Task: estimate the ML-HSE result for C5H8LiClO4 (P1).
Answer: predicted band gap Eg 6.5 eV

Q: What does ML-DD-RSH-CAM with spin-orbit coupling give for Ba(SCN)2 (C2/c)?
A: The predicted band gap Eg is 6.9 eV.